Properties predicted by machine learning for materials that may not exist (not first-principles results).

compound & space group & system & functional & remark & result \\
\hline
AlGaSc & Pnma & - & ML-r²SCAN & - & plasma frequency 3.69 eV \\
V(110)/ZrC(001) (rock salt type) stack & - & - & ML-r2SCAN+rVV10 & this method failed a lab check & work of separation 3.59 J/m² \\
Li2CrF6 & P2/m & at 300 K & ML-r2SCAN+U & - & lattice contribution to thermal conductivity in the isotopically pure limit 2.69 W m⁻¹ K⁻¹ \\
BiCoHf(210) slab & F$\bar{4}$3m & - & ML-r²SCAN & - & surface energy γ 1.81 J/m² \\
VKBr$_6$ & C2/c & - & ML-r²SCAN & - & high-frequency dielectric constant ε$_∞$ (r2SCAN) 7.88 \\
SnCoLi$_2$S$_4$ & Pc & calculated at 300 K & ML-r²SCAN & - & lattice contribution to thermal conductivity in the isotopically pure limit 8.5 W m⁻¹ K⁻¹ \\
Ba$_2$Bi$_2$TiGeO$_{12}$B$_2$ & P$\bar{3}$ & - & ML-r²SCAN & - & formation energy from the elements -2.49 eV/atom \\
LiC(112) [Immm] on top of Si(111) [Fd$\bar{3}$m] & - & - & ML-r2SCAN+rVV10 with HSE06 band edges & - & valence band offset (LiC relative to Si) -3.25 eV \\
CrZnAgF$_6$ & P$\bar{3}$1c & - & ML-r2SCAN+U & - & valence-band hole effective mass 7.4 m0 \\
CoMo$_5$F$_8$ & I$\bar{4}$ & - & ML-r2SCAN+U & - & valence-band hole effective mass 8.9 m0 \\
Rb$_2$Se(221) slab & Fm$\bar{3}$m & - & ML-r2SCAN+U & - & E$_{vac}$ − E$_{VBM}$ 3.25 eV \\
LaYO$_3$(100) [Pnma] on a ThO$_2$(111) [Fm$\bar{3}$m] substrate & - & - & ML-r2SCAN+rVV10 & this method failed a lab check & work of separation 1.69 J/m² \\
Pnma MoO3(100) on I41/a BaTb2O4(112) & - & - & ML-r2SCAN+rVV10 with HSE06 band edges & 4f levels left out & valence band offset (MoO$_3$ relative to BaTb$_2$O$_4$) -2.10 eV \\
Mo$_2$InNb$_4$Sc$_2$ & P6$_3$mc & - & ML-r²SCAN & - & predicted band gap E$_g$ 0.00 eV \\
AlBeB$_6$ & Cmce & - & ML-r²SCAN & - & predicted band gap E$_g$ 0.30 eV \\
TaHf$_3$C$_2$As$_2$ & P3m1 & - & ML-r²SCAN & - & formation energy from the elements -1.02 eV/atom \\
Mg$_2$Si & Fm$\bar{3}$m & H in an interstitial position & an ML model of the study of a defect (r2SCAN, against HSE06's band edges) & further charges may be stable & formation energy of the defect with the Fermi level at mid-gap, under growth conditions that favour it 1.40 eV \\
NiCaGe & P4/nmm & - & ML-r²SCAN & - & predicted band gap E$_g$ 0.00 eV \\
LaYAl2O6 & Pmc21 & - & ML-HSE & - & ε$_∞$ 3.91 \\
ZrLaSbO$_6$ & Pna2$_1$ & O vacancy migration, ion charge: -2, path: the easiest & ML-r2SCAN on a learned potential's paths & - & barrier height for migration 0.77 eV \\
AuCa$_6$Si$_5$ & Cmmm & - & ML-r²SCAN & - & K$_0$ 54 GPa \\
InPtZrLi & F$\bar{4}$3m & - & ML-r2SCAN+rVV10 & - & formation energy from the elements -0.87 eV/atom \\
Zr$_3$GeO$_8$(001) [I$\bar{4}$2m] on top of CsS(101) [Immm] & - & - & ML-r2SCAN+rVV10 with HSE06 band edges & - & valence band offset (Zr$_3$GeO$_8$ relative to CsS) -3.29 eV \\
Na(110)/YTaO$_4$(010) (M′-fergusonite type) stack & - & - & ML-r2SCAN+rVV10 with HSE06 band edges & - & n-type Schottky barrier 0.49 eV \\
MgY$_3$Na$_3$Si$_3$S$_{13}$ & P2$_1$ & - & ML-r²SCAN & - & Tr(κ$_L$)/3 of the isotopically pure material at 300 K (BTE, r2SCAN functional) 0.67 W m⁻¹ K⁻¹ \\
LaSc$_{0.75}$Y$_{0.25}$O$_3$/LaScO$_3$ heterojunction, (001) orientation, at the in-plane lattice constant of Sr$_{0.5}$Ca$_{0.5}$HfO$_3$ & - & - & an ML model of a dielectric-dependent hybrid + spin-orbit coupling & this method failed a lab check & valence band offset (LaSc$_{0.75}$Y$_{0.25}$O$_3$ relative to LaScO$_3$) -0.01 eV \\
TaCuO$_3$ & Cmcm & - & ML-HSE06 with spin-orbit coupling where it matters, over all directions & - & conduction-band effective mass 0.54 m0 \\
gallium silicon boron oxide glass (Ga$_{0.59}$Si$_{0.29}$B$_{0.12}$O$_{1.645}$) & - & - & ML-r2SCAN+rVV10 & a learned potential made the glass & mass density (ρ) 3.76 g/cm^3 \\
Zn$_{13}$K$_4$ & R$\bar{3}$ & - & ML-r2SCAN+rVV10 & - & formation energy from the elements -0.01 eV/atom \\
β-AlIn0.5Ga0.5O3/β-Al1.5In0.5O3 on β-Al1.5In0.5O3(010) & - & - & an ML model of a dielectric-dependent hybrid + spin-orbit coupling & this method failed a lab check & valence band offset (β-AlIn$_{0.5}$Ga$_{0.5}$O$_3$ relative to β-Al$_{1.5}$In$_{0.5}$O$_3$) 0.20 eV \\
Ni$_3$N(0001) [P6$_3$22] on a CuInSe$_2$(101) [I$\bar{4}$2d] substrate & - & - & ML-r2SCAN+rVV10 & this method failed a lab check & work of separation 2.05 J/m² \\
GaPSb (37.5% Sb)/Al$_{0.5}$Ga$_{0.5}$As$_{0.75}$Sb$_{0.25}$ heterojunction, (110) orientation, at the in-plane lattice constant of GaAs & - & - & ML-HSE06 + spin-orbit coupling & this method failed a lab check & valence band offset (GaP$_{0.625}$Sb$_{0.375}$ relative to Al$_{0.5}$Ga$_{0.5}$As$_{0.75}$Sb$_{0.25}$) 0.09 eV \\